About these data: all values are estimated by a machine-learned model of the named method and are neither calculated nor measured. Some random noise has been added.

For S on Si's site next to interstitial Ag in zinc-blende SiGe (F-43m, an ordered alloy), the Eb (> 0 is attractive) for neutral defects expected from ML-HSE06 hybrid DFT is 1.0 eV.
When an interstitial zirconium atom neighboring an interstitial tungsten atom in zinc-blende Si<sub>0.5</sub>Ge<sub>0.5</sub> (compositionally ordered alloy) is treated with ML-HSE06 hybrid DFT, the binding energy (positive if they attract) (between neutral defects) is about 1.2 eV.
For Cr at an interstitial site trapped by the dopant-decorated vacancy Sb3V in α-Ge (remark: all defects neutral), the interstitial trapping energy expected from ML-HSE06 hybrid DFT is 1.6 eV.
Our ML-HSE06 hybrid DFT estimate of the interstitial detachment energy (cost of moving the added interstitial far from the cluster, all species neutral) for a vacancy decorated with four Se on adjacent substitutional sites in germanium (Ge) with interstitial Na attached is 1.56 eV.
Estimated binding energy (positive if they attract) (between neutral defects) for the complex formed by Si-site vanadium and an Ag interstitial defect in zinc-blende SiGe (F$\bar{4}$3m, ordered alloy) (ML-HSE06 hybrid DFT): 1.9 eV.
The entry for the Sc_i–Hf_i center in zincblende Si0.5Ge0.5 (ordered alloy) records the ML-HSE06 hybrid DFT association energy (isolated defects minus complex) for neutral pair from neutral constituents as 1.5 eV.
The ML-HSE06 hybrid DFT value of the interstitial detachment energy (cost of moving the added interstitial far from the cluster, all species neutral) for an interstitial Ti atom added to the AsV complex in α-germanium is 3.09 eV.
If ML-HSE06 hybrid DFT is used for Mg on Ge's site next to interstitial Pt in zinc-blende SiGe (F-43m, an ordered alloy), the resulting association energy for neutral pair from neutral constituents (> 0 is attractive) is about 3.7 eV.
This section concerns a Cd–Co defect pair (Cd_Si–Co_i) in zinc-blende Si0.5Ge0.5 (an ordered alloy), whose pair binding energy (neutral defects, positive means attraction) in ML-HSE06 hybrid DFT is 1.19 eV.
With the ML-HSE06 hybrid DFT functional, the attachment energy (one extra neutral interstitial joining a neutral cluster, positive if bound) for the complex formed when the Mn interstitial joins the dopant-decorated vacancy Ge2V in diamond cubic silicon (Fd-3m) works out to about 3.5 eV.
We consider the O_i-Co_Ge associate in diamond-cubic Ge (Fd-3m), for which the ML-HSE06 hybrid DFT binding energy (positive means attraction) for neutral pair from neutral constituents is 0.7 eV.
Entry for the Li–C complex (Li_i–C_Si) in zinc-blende Si0.5Ge0.5 (atomically ordered alloy): ML-HSE06 hybrid DFT binding energy Eb for neutral pair from neutral constituents (energy cost of separating the pair) = 0.3 eV.
This section concerns the Nb_Si-Ti_Si associate in Si-I, whose binding energy (neutral defects, > 0 is attractive) in ML-HSE06 hybrid DFT is 2.35 eV.
With exchange and correlation described by ML-HSE06 hybrid DFT, the binding energy of the complex for neutral defects (positive = bound) for Ag in an interstitial position adjacent to Sc in an interstitial position (Agᵢ–Scᵢ) in zincblende Si₀.₅Ge₀.₅ (ordered alloy structure) is 0.9 eV.
Modelling the Au_i defect added to the GaV cluster in diamond cubic silicon (Fd3̄m, cubic) (remark: all defects neutral) with ML-HSE06 hybrid DFT, one finds that the stepwise interstitial binding energy is 5.6 eV.
